Estimates, from a fitted model

compound | ML-estimated bandgap [eV]
CsIn(SeO<sub>3</sub>)<sub>2</sub>: 4.59
Ho<sub>5</sub>Ga<sub>2</sub>Br<sub>9</sub>: 1.27
MgMo<sub>0.98</sub>Ni<sub>0.02</sub>O<sub>4</sub>: 4.67
Rb2Ga2AgAsSe7: 1.82
DyZnPS: 1.86
LiBaN: 1.24
Bi<sub>2</sub>GeS<sub>4</sub>: 0.96
Cd0.5Ba0.5Te: 1.80
Al<sub>4</sub>HgSO<sub>4</sub>: 3.71
Ni<sub>0.92</sub>Fe<sub>0.08</sub>CO<sub>3</sub>: 3.67
La<sub>0.15</sub>Nd<sub>1.85</sub>O<sub>3</sub>: 4.93
CdO<sub>0.82</sub>S<sub>0.18</sub>: 1.95
Rb<sub>2</sub>Cd(GeSe<sub>3</sub>)<sub>2</sub>: 2.17
Cs<sub>0.1</sub>YRb<sub>0.9</sub>HgSe<sub>3</sub>: 2.45
rhombohedral TiVO<sub>2.82</sub>S<sub>0.18</sub> (R-3): 0.04
rhombohedral Cu<sub>0.378</sub>Ag<sub>0.042</sub>Bi<sub>2</sub>Se<sub>3</sub> (R-3m): 0.63